Estimated by a model fitted to DFT

| formula | theory | remark | work of separation [J m-2] |
|---|---|---|---|
| P-3m1 NiTe2(0001) on I41/amd Sn(100) | ML-r2SCAN+rVV10 | - | 0.68 |
| VNi3 (101) [I4/mmm]/MgH2 (110) [P42/mnm] stack | ML-r2SCAN+rVV10 | this method failed a lab check: work of separation | 2.84 |
| P4/mmm TaRu(101) on Cmcm NbB(010) | ML-r2SCAN+rVV10 | - | 4.63 |
| Nb2Se (001) [C2/m]/Li (100) [Im-3m] stack | ML-r2SCAN+rVV10 | - | 1.2 |